These calculated values have been blurred a little, so none is exact

α-Al$_2$O$_3$, Ti$_{Al}$–Zn$_{Al}$ complex by approximate HSE06 => association energy (positive if bound) for E$_F$ = E$_v$ + E$_g$/2 0.85 eV
monoclinic HfO$_2$, Sr$_{Hf}$–Ta$_{Hf}$ complex by approximate HSE06 (remark: the host may rearrange around Sr_Hf–Ta_Hf(+2); the host may rearrange around Sr_Hf(+1)) => association energy (positive if bound) for Sr$_{Hf}^{1+}$ + Ta$_{Hf}^{1+}$ ⇌ (Sr$_{Hf}$–Ta$_{Hf}$)$^{2+}$ -0.75 eV
zinc-blende GaAs in F-43m, Ga on As's site next to Sn on Ga's site by approximate HSE06 (remark: Ga_As–Sn_Ga(+1) can rearrange into a lower defect; Ga_As–Sn_Ga(0) can rearrange into a lower defect) => transition level ε(0/1+) measured down from the CBM 1.11 eV
AlN, O$_{N}$–Sc$_{Al}$ complex by approximate HSE06 => association energy (positive if bound) for O$_{N}^{0}$ + Sc$_{Al}^{0}$ ⇌ (O$_{N}$–Sc$_{Al}$)$^{0}$ 0.85 eV
4H-SiC, B$_{C}$–V$_{Si}$ complex by approximate HSE06 (remark: B_C–v_Si(0) can rearrange into a lower defect; B_C–v_Si can rearrange into a lower defect; v_Si can rearrange into a lower defect) => association energy (positive if bound) for B$_{C}^{0}$ + V$_{Si}^{0}$ ⇌ (B$_{C}$–V$_{Si}$)$^{0}$ 1.89 eV
β-Ga$_2$O$_3$, Cl$_{O}$–Li$_{Ga}$ complex by approximate HSE06 (remark: the host may rearrange around Cl_O–Li_Ga(+2)) => transition level ε(1+/2+) measured from the VBM 0.88 eV
ZnGaInO$_4$ in P2/m, no. 10, Sn$_{In}$–V$_{Ga}$ complex, alloy in an ordered configuration by approximate HSE06 (remark: the host may rearrange around Sn_In–v_Ga(+1)) => transition level ε(1-/1+) measured from the VBM 1.25 eV
rutile GeO$_2$ in P4$_2$/mnm, no. 136, N$_{O}$–Si$_{Ge}$ complex by approximate HSE06 (remark: N_O–Si_Ge(+5) may not be converged; N_O–Si_Ge(+4) has rearranged away from the named sites) => transition level ε(4+/5+) measured from the VBM 0.16 eV
monoclinic ZrO$_2$, Y$_{Zr}$–F$_{i}$ complex by approximate HSE06 (remark: Y_Zr–F_i(0) can rearrange into a lower defect; the host may rearrange around Y_Zr–F_i(0); Y_Zr–F_i can rearrange into a lower defect) => transition level ε(2-/0) measured from the VBM 1.84 eV
BN in P6$_3$/mmc, no. 194, vacancy-assisted diffusion of substitutional As on N sites, hexagonal, 1+ charge state by approximate HSE06 => migration barrier within the (0 0 1) plane 5.11 eV
HfZrO4 in Pc, Sc on Hf's site next to Si on Hf's site, an ordered alloy by approximate HSE06 => transition level ε(1-/0) measured from the VBM 1.42 eV
2H-WSe$_2$, P$_{Se}$–P$_{Se}$ complex by approximate HSE06 (remark: P_Se–P_Se(-2) has its parts in two layers) => association energy (positive if bound) for n-type limit, E$_F$ = E$_c$ -0.29 eV
bixbyite In$_2$O$_3$ in Ia$\bar{3}$, no. 206, Al$_{In}$–Zn$_{In}$ complex by approximate HSE06 => transition level ε(1-/0) measured from the VBM 1.01 eV
diamond (C), S$_{C}$–S$_{C}$ complex by approximate HSE06 => association energy (positive if bound) for S$_{C}^{1+}$ + S$_{C}^{1+}$ ⇌ (S$_{C}$–S$_{C}$)$^{2+}$ 0.13 eV
hexagonal La2O3 in P-3m1, vacancy of La next to interstitial H by approximate HSE06 (remark: the host may rearrange around v_La–H_i(+1); the host may rearrange around v_La(0)) => association energy (positive if bound) for V$_{La}^{0}$ + H$_{i}^{1+}$ ⇌ (V$_{La}$–H$_{i}$)$^{1+}$ 0.9 eV
bixbyite Y$_2$O$_3$, F$_{O}$–Hf$_{Y}$ complex by approximate HSE06 => association energy (positive if bound) for neutral pair from neutral constituents 0.71 eV
MgO, interstitial F diffusion, 1- charge state by approximate r2SCAN => 3D migration energy barrier E$_m$ 0.49 eV
GaN, Al$_{Ga}$–B$_{Ga}$ complex by approximate HSE06 => association energy (positive if bound) for neutral pair from neutral constituents -0.03 eV